Rough figures, taken from calculations and perturbed at random.

Property: segregation energy per defect; system: a (10-15) grain boundary in Ru with S substituted at the large-volume site; approximate LDA (VASP, on a learned potential's structure, mesh ang: 32) value: -1.3 eV.
Based on approximate PBE0, the (+/3+) level relative to the valence band maximum for the (Cl<sub>O</sub>–Si<sub>Zr</sub>) defect complex in monoclinic ZrO<sub>2</sub> (P2<sub>1</sub>/c, No. 14) (remark: the host may rearrange around Cl_O–Si_Zr(+3)) is estimated at 0.80 eV.
With the approximate HSE06 + spin-orbit coupling functional, the conduction band lineup (In<sub>0.1875</sub>Al<sub>0.125</sub>Ga<sub>0.6875</sub>As measured from In<sub>0.625</sub>Al<sub>0.375</sub>P) for the In<sub>0.625</sub>Al<sub>0.375</sub>P/In<sub>0.1875</sub>Al<sub>0.125</sub>Ga<sub>0.6875</sub>As heterojunction grown on AlAs(001) works out to -0.1 eV.
System: vacancy-assisted diffusion of substitutional beryllium on boron sites in zinc-blende BAs (-4 charge state) (remark: The guest and the vacancy have formal charges of one sign, so they may repel, and be kept together only by the definition; In r2SCAN a form with the empty site further from the guest, or the host further rearranged, lies up to 0.3 eV below the lowest compact form; The r2SCAN search in 216 sites also met a path whose top is at only about 3.1 eV); functional: approximate DFT (r2SCAN); three-dimensional migration energy: 3.24 eV.
According to approximate DFT (r2SCAN), the diffusion barrier in the (0 1 0) plane (upper limit) for interstitial carbon (C<sub>i</sub>) diffusion in C54 TiSi<sub>2</sub> equals 1.5 eV.
[approximate r²SCAN+rVV10 with HSE06 band edges] The valence band lineup (Cs<sub>2</sub>PbCl<sub>6</sub> measured from Ga<sub>2</sub>O<sub>3</sub>) for Fm-3m Cs2PbCl6(100) on R-3c Ga2O3(01-12) is about 0.3 eV.
For B replacing Al, Ga or In at the interface of In<sub>0.5</sub>Al<sub>0.5</sub>As grown on (001) In<sub>0.5</sub>Ga<sub>0.5</sub>As (1.44 × 10¹⁴ atoms per square centimeter), the approximate DFT (r2SCAN) segregation energy from bulk In<sub>0.5</sub>Al<sub>0.5</sub>As is -0.1 eV.
We report the approximate r²SCAN+rVV10 with HSE06 band edges electron injection barrier for a cubic V<sub>3</sub>Ge(111) contact on rhombohedral CrGeTe<sub>3</sub>(0001) (remark: this method failed a lab check: a barrier's change between two metals on one substrate) as 0.8 eV.
The table lists the approximate r²SCAN+rVV10 work of separation W<sub>sep</sub> for a film of cubic CdTe(100) on cubic Mg<sub>3</sub>NF<sub>3</sub>(100) as 0.6 J/m².
In the case of HfS3 on GeH (remark: unreliable, as it has next to no gap), the conduction band lineup (HfS<sub>3</sub> measured from GeH) from approximate r²SCAN+rVV10 with HSE06 band edges is about -1.12 eV.
Property: (2-/0) level relative to the valence band maximum; system: the (H<sub>i</sub>–H<sub>i</sub>) defect complex in 4H-SiC; approximate hybrid DFT (HSE06) value: about 3.3 eV.
Q: What is the approximate HSE06 (VASP, unrelaxed) n-SBH change for sample 9 of the junction between Si<sub>0.5</sub>Ge<sub>0.5</sub> and amorphous Ti<sub>0.50</sub>(Si,Ge)0.50 with Al in place of Ge (atomic layer 1, site 4, first coordination shell: 3 Ti, 2 Ge, 1 Si)? A: about 0.39 eV.
The segregation energy from bulk In<sub>0.5</sub>Ga<sub>0.5</sub>P for a substitutional O impurity (As or P site) at the In<sub>0.5</sub>Ga<sub>0.5</sub>P/GaAs(001) interface (1.56 × 10¹⁴ atoms per square centimeter), according to approximate DFT (r2SCAN), is 0.03 eV.
Using approximate hybrid DFT (HSE06), we find that the E<sub>bind</sub> (neutral defects, positive = bound) for the (Al<sub>Zn</sub>–V<sub>O</sub>) defect complex in ZnO is -1.19 eV.
What does approximate hybrid DFT (HSE06) give for the three-dimensional migration energy of vacancy-assisted diffusion of substitutional magnesium on gallium sites in GaSb (-4 charge state) (remark: The guest and the vacancy have formal charges of one sign, so they may repel, and be kept together only by the definition; In r2SCAN a form with the empty site further from the guest, or the host further rearranged, lies up to 0.1 eV below the lowest compact form; The r2SCAN search in 128 sites also met a path whose top is at only about 1.6 eV)? 1.7 eV.
Here the segregation energy per defect for a Σ27(115) copper grain boundary with oxygen segregated to interstitial position 2 and sulfur to the spacious substitutional position is given by approximate DFT (r2SCAN) as about -0.26 eV.
The predicted upper-bound migration barrier for 3D percolation for vacancy-assisted diffusion of substitutional tin on aluminum sites in AlN (-2 charge state), using approximate DFT (r2SCAN), is about 2.58 eV.
